Estimated by a model fitted to DFT

Q: What does estimated r2SCAN+rVV10 give for the cubic NbN(100)/SrMg(100) interface?
A: The work of separation is 1.58 J/m2.

Q: What does estimated r2SCAN+rVV10 give for the YN(100)/Co<sub>3</sub>O<sub>4</sub>(100) interface?
A: The work of separation is 2.67 J/m2.